Ce$_9$Be$_2$CuSn$_3$Ir(010) surface [Amm2] was studied in ML-r2SCAN+rVV10, where its work function equals 3.04 eV.

ML WSi$_2$N$_4$/Mo(111) was studied in ML-r2SCAN+rVV10, where its unrelaxed work of separation equals 0.47 J/m².

Within ML-HSE06+SOC, In0.625Ga0.375As0.3125Sb0.6875/Al0.25Ga0.75As0.0625Sb0.9375 on In0.423Ga0.577As(110) (remark: this method failed a lab check) is found to have a hole barrier from the first layer into the second of 0.13 eV.

Within ML-r2SCAN+rVV10, Sb$_4$S$_3$(100) surface [Pnnm] is found to have a surface energy of 0.22 J/m².

C incorporated on the P sublattice (C$_{\mathrm{P}}$) in LaSi$_2$P$_6$ [Cmc2$_1$] was studied in ML-HSE06 hybrid DFT (remark: further charges may be stable), where its transition level above valence band (0/-1) equals 0.36 eV.

Within an ML model of the study of a defect (r2SCAN+rVV10, against HSE06's band edges), P incorporated on the S sublattice (P$_{\mathrm{S}}$) in CsSmS$_2$ [P6$_3$/mmc] (remark: further charges may be stable) is found to have a defect's formation energy in mid-gap, under the growth that favours it of 1.48 eV.

non-crystalline tellurium-selenium (13 at.% Te and 87 at.% Se) was studied in ML-r2SCAN with HSE06's shift (remark: a learned potential made the glass; this method failed a lab check), where its predicted Tauc gap equals 1.20 eV.

a film of Mo(110) on O-terminated PtCoO$_2$(01−11) (delafossite structure) was studied in ML-r2SCAN+rVV10 (remark: this method failed a lab check), where its work of separation equals 3.73 J/m².